Formula  Method  Unrelaxed work of adhesion [J m⁻²]
NbN(100) contact to single-layer InSe  ML-r2SCAN+rVV10  1.52
Cu(100) contact to single-layer SnO  ML-r2SCAN+rVV10  1.24
WSi2(110) contact to single-layer PdSe2  ML-r2SCAN+rVV10  2.38
NiSi2(110) contact to single-layer MoSi2N4  ML-r2SCAN+rVV10  0.34
Cu(100) contact to single-layer PbI2  ML-r2SCAN+rVV10  0.48
Rh(111) contact to single-layer phosphorene  ML-r2SCAN+rVV10  3.84
NiAl(110) contact to single-layer WS2  ML-r2SCAN+rVV10  0.58
Al(100) contact to single-layer phosphorene  ML-r2SCAN+rVV10  0.70
AuAl2(111) contact to single-layer h-BN  ML-r2SCAN+rVV10  0.30
Ta(111) contact to single-layer HfS2  ML-r2SCAN+rVV10  2.43
Au(110) contact to single-layer α-In2Se3 (octahedral In down)  ML-r2SCAN+rVV10  0.87
In(101) contact to single-layer PbI2  ML-r2SCAN+rVV10  0.26